crystal & space group & functional & result \\
\hline
SbMoBr$_{2}$Cl$_{3}$O & P2$_{1}$/c & ML-r2SCAN meta-GGA & optical dielectric constant calculated with r2SCAN 4.31 \\
YSrBaSbO$_{6}$ & Pc & ML-r2SCAN meta-GGA & optical dielectric constant calculated with r2SCAN 3.84 \\
VAgRb$_{2}$S$_{4}$ & Fddd & ML-r2SCAN and r2SCAN+rVV10 & ion-clamped dielectric constant 4.29 \\
Rb2Bi2PaS6 & C2/m & ML-r2SCAN meta-GGA & optical dielectric constant calculated with r2SCAN 5.69 \\
WTaCsO$_{6}$ & Pmmm & ML-HSE06 hybrid DFT & ion-clamped dielectric constant 4.22 \\
In$_{2}$CdS$_{4}$ & I$\bar{4}$ & ML-r2SCAN meta-GGA & optical dielectric constant calculated with r2SCAN 5.43 \\
GaNi$_{2}$Ti$_{2}$Sb & I$\bar{4}$2d & ML-r2SCAN meta-GGA & ion-clamped dielectric constant 22.2 \\
Y$_{2}$Si$_{3}$IBr$_{17}$ & P2$_{1}$/c & ML-r2SCAN meta-GGA & optical dielectric constant calculated with r2SCAN 3.17 \\
AgKRbSeI & P4/nmm & ML-r2SCAN meta-GGA & optical dielectric constant calculated with r2SCAN 4.14 \\
CaHI & P4/nmm & ML-HSE06 hybrid DFT & ion-clamped dielectric constant 4.17 \\
Sr$_{2}$SeF$_{2}$ & P$\bar{3}$m1 & ML-r2SCAN meta-GGA & optical dielectric constant calculated with r2SCAN 3.38 \\
VSc$_{2}$SrSF$_{11}$ & P2/m & ML-HSE06 hybrid DFT & ion-clamped dielectric constant 2.66 \\
Mg6CoO8 & Fm-3m & ML-r2SCAN+U and HSE06 & ion-clamped dielectric constant 3.47 \\
Ti$_{2}$ON$_{2}$ & C2/m & ML-r2SCAN meta-GGA & optical dielectric constant calculated with r2SCAN 10.1 \\
BeSn7C32O32 & R3 & ML-r2SCAN meta-GGA & optical dielectric constant calculated with r2SCAN 2.94 \\
SnBeAs$_{2}$ & P2$_{1}$/m & ML-HSEsol & ion-clamped dielectric constant 11.3 \\
Ga$_{3}$ZnP$_{3}$S & Pmn2$_{1}$ & ML-HSEsol & ion-clamped dielectric constant 8.00 \\
pyrochlore Tl$_{2}$Ge$_{2}$O$_{7}$ & - & ML-HSE06 hybrid DFT & ion-clamped dielectric constant 4.97 \\
ScInNa$_{2}$Te$_{4}$ & I$\bar{4}$ & ML-r2SCAN and r2SCAN+rVV10 & ion-clamped dielectric constant 5.21 \\
Mg$_{4}$Sb$_{2}$Te & Fd$\bar{3}$m & ML-HSEsol & ion-clamped dielectric constant 7.71 \\
Cu2ZrO3 & Cm & ML-r2SCAN meta-GGA & optical dielectric constant calculated with r2SCAN 5.67 \\
tetragonal Cr$_{2}$CuO$_{4}$ & I4$_{1}$/amd & ML-HSE06 hybrid DFT & ion-clamped dielectric constant 5.52 \\
MgCdIn4S8 & R3m & ML-r2SCAN and HSE06 & ion-clamped dielectric constant 5.92 \\
GaLi$_{5}$F$_{8}$ & P4$_{3}$32 & ML-r2SCAN meta-GGA & ion-clamped dielectric constant 1.98 \\